# Machine-learning estimates for possibly hypothetical materials (not first-principles results)

crystal	space group	functional	result
LiTb$_{2}$Mg$_{2}$Ni$_{4}$Bi$_{3}$	Cmmm	ML-DFT (r2SCAN)	C12 44 GPa
Y$_{5}$MgS$_{6}$	C2/m	ML-DFT (r2SCAN)	C13 69 GPa